Estimates, from a fitted model

For each compound: ML-estimated longitudinal wave velocity [km/s]; ML-estimated Youngs modulus [GPa]; ML-estimated bulk modulus K [GPa]
Na3Ca3Al2Sn3P7 | 5.1 70 45.2
rhombohedral ordered Sn0.25Si0.75Te (space group R3m, #160) | 3.16 40.2 31.4
Ca3SeO2 | 6.4 128 82